Machine-learning estimates, not calculations

Compound & Theory & Remark & Interfacial work of separation [J/m^2] \\
\hline
tetragonal Mo3B2 (110)/orthorhombic RbO (011) interface & estimated r²SCAN+rVV10 & this method failed a lab check: work of separation & 0.7 \\
rutile IrO2 (100)/monoclinic LaTaO4 (001) interface & estimated r²SCAN+rVV10 & this method failed a lab check: work of separation & 1.6 \\
orthorhombic RuB2 (100)/tetragonal YSi2 (103) interface & estimated r²SCAN+rVV10 & - & 2.6 \\
WC-type ZrTe (10-10)/grossite CaAl4O7 (110) interface & estimated r²SCAN+rVV10 & this method failed a lab check: work of separation & 0.5 \\
I-4 Ti3Ge(110) on P6222 NbSi2(10-11) & estimated r²SCAN+rVV10 & - & 3.4 \\
La (111)/Sc-ended aluminium diboride-type ScB2 (11−21) interface & estimated r²SCAN+rVV10 & this method has passed no lab check, and failed one on pairs that react & 2 \\
hexagonal Ti (0001)/PuBr3-type DyCl3 (021) interface & estimated r²SCAN+rVV10 & this method failed a lab check: work of separation & 1.1 \\
hexagonal ScB2 (10-11)/AuCu3-type TmIn3 (100) interface & estimated r²SCAN+rVV10 & - & 2.3 \\
monoclinic Ta2O5 (110)/monoclinic LaTaO4 (011) interface & estimated r²SCAN+rVV10 & - & 1.2 \\
α-Pa (110)/PbFCl-type CaHBr (001) interface & estimated r²SCAN+rVV10 & this method failed a lab check: work of separation & 0.4 \\
hexagonal NiSb (10-10)/rock-salt HoS (100) interface & estimated r²SCAN+rVV10 & - & 1.2 \\
orthorhombic Ru2Si (010)/orthorhombic LiB3O5 (100) interface & estimated r²SCAN+rVV10 & this method failed a lab check: work of separation & 0.8 \\
L12 ThRh3 (100)/B2 HoRh (111) interface & estimated r²SCAN+rVV10 & - & 4.1 \\
hexagonal PdTe (0001)/cubic LuMg (100) interface & estimated r²SCAN+rVV10 & - & 3.9 \\
orthorhombic Zr2Se (100)/tetragonal BaWO4 (101) interface & estimated r²SCAN+rVV10 & this method failed a lab check: work of separation & 0.5 \\
loellingite FeAs2 (101)/cubic LaN (100) interface & estimated r²SCAN+rVV10 & - & 1.3 \\
Sr (111)/caesium chloride-type RuSi (110) interface & estimated r²SCAN+rVV10 & this method has passed no lab check, and failed one on pairs that react & 1.9 \\
P-3m1 Sc2C(10-10) on P-4m2 AlInAs2(112) [zincblende (110)] & estimated r²SCAN+rVV10 & this method failed a lab check: work of separation & 2.2 \\
monoclinic In2Ge2O7 (010)/trigonal ZrS2 (0001) interface & estimated r²SCAN+rVV10 & - & 0.4 \\
P63/mmc Ho(10-10) on Pm-3m TiTc(100) & estimated r²SCAN+rVV10 & - & 4.1 \\
rhombohedral SrSn2As2 (0001)/anti-ThCr2Si2-type La2BiO2 (101) interface & estimated r²SCAN+rVV10 & - & 0.6 \\
Cr(110) on NaCl(110) (rock salt structure) & estimated r²SCAN+rVV10 & this method failed a lab check: a work of adhesion's change between two substrates & 0.7 \\
orthorhombic CrB (111)/cubic Si (110) interface & estimated r²SCAN+rVV10 & this method failed a lab check: work of separation & 3 \\
RuAl (110)/W5Si3-type Mo5Si3 (101) interface & estimated r²SCAN+rVV10 & this method has passed no lab check, and failed one on pairs that react & 4.3 \\
P63/mmc Pt2B(0001) on R-3m KLaS2(0001) & estimated r²SCAN+rVV10 & this method failed a lab check: work of separation & 0.5 \\
tetragonal TiAl3 (112)/cubic NiAl (110) interface & estimated r²SCAN+rVV10 & - & 3 \\
hexagonal Sm (0001)/cubic Mg2Ge (110) interface & estimated r²SCAN+rVV10 & this method failed a lab check: work of separation & 1.7 \\
Mg (0001)/wolframite-type InTaO4 (010) interface & estimated r²SCAN+rVV10 & this method failed a lab check: a work of adhesion's change between two substrates & 1.8 \\
C2/m AlNbO4(110) on Fm-3m PbS(110) & estimated r²SCAN+rVV10 & - & 0.7 \\
hexagonal Zr (10-11)/monoclinic AlNbO4 (110) interface & estimated r²SCAN+rVV10 & this method failed a lab check: work of separation & 2.7 \\
bcc Ra (100)/orthorhombic antiperovskite Ba3GeO (010) interface & estimated r²SCAN+rVV10 & this method failed a lab check: work of separation & 0.7 \\
cubic NiAl (110)/monoclinic BiSe2 (10-1) interface & estimated r²SCAN+rVV10 & this method failed a lab check: work of separation & 1.5 \\